Estimates, from a fitted model

Columns: ML-estimated Debye temperature [K]; ML-estimated energy of formation [eV/atom]; ML-estimated incompressibility [GPa]; ML-estimated room-temperature thermal conductivity [W/m·K]
PbGdBTe3 = 160 -0.67 35.6 0.84
LaMg₀.₀₇Ir₄.₉₃ = 260 -0.28 221 17.0
FeTl₄CeAsO₇ = 210 -1.62 47.1 1.07
Sn₆ScTa₆ = 320 -0.26 136 6.2
CoCaTmO₄ = 460 -2.87 156 2.94
Cu₃SrN = 300 -0.18 90 8.5
Re₀.₂₁Mo₀.₇₉ [Im3̄m] = 420 -0.01 286 48.3
SmPCr [P6̄2m] = 350 -1.04 96 4.38
CuCeTe₂ = 200 -1.13 52 1.27
V1.2Ru0.8 = 440 -0.29 245 18.8
Nb₂₀.₄Ru₅.₇Ga₂.₇₃Ge₁.₁₇ = 380 -0.28 215 10.4
ReTa₄Si₃ [I4/mcm] = 370 -0.58 238 13.7
YH₆Bi₃C₆N₆O₃ = 230 -0.33 24.9 1.41
Sr7GeTe2O3 = 250 -2.14 50 1.08
Ca₅Na₂O₉ = 490 -2.43 80 3.31
SbPdRu [Ima2] = 250 -0.28 167 6.9
AlNi2Mo = 330 -0.29 189 18.3
LaCu₀.₉₅₀₆Pt₀.₀₁₉₄Sb₂ = 230 -0.81 73 15.8
Ni₂PrPGe = 380 -0.89 125 18.3
Mo0.64W0.36Te2 = 170 -0.24 35.6 9.0
LaB₁₂Os₄ = 580 -0.39 272 22.1
MgSi₃Sr = 390 -0.30 62 3.48
Nb3Bi7 = 180 -0.11 65 5.9
O₄P = 270 -1.34 12.0 4.21
Bi0.2P0.8 = 250 -0.05 43.5 3.86
Ti2Mo2B3 = 740 -0.76 255 53
Pt₂Nd₇Se₂ = 180 -1.21 64 3.18
Mn3Sn2Te6 [P-31c] = 150 -0.39 28.9 1.15
In₀.₉₅Pb₀.₀₅ = 120 -0.03 40.3 31.4
Pt₂MgCa₂ [C2/c] = 240 -0.82 75 52
La₃C₅P₂Se₂ = 280 -0.87 61 2.73
Si₀.₉Zn₀.₁O₂ = 580 -3.05 72 4.81